| Formula | Space group | Case | Functional | Tr(κ_L)/3 of the isotopically pure material at 300 K (BTE, r2SCAN functional) [W/m·K] |
|---|---|---|---|---|
| rhombohedral hafnium nickel tin oxide Hf2Ni9SnO24 | R-3m, no. 166 | temperature: 300 | ML-DFT (r2SCAN) | 26 |